Surrogate-model predictions

estimated HSE run on 4H-SiC, complex formed by Co in an interstitial position and F in an interstitial position finished: binding energy Eb for Co_i^2+ + F_i^- -> (Co_i–F_i)^+ (positive = bound) = 1.53 eV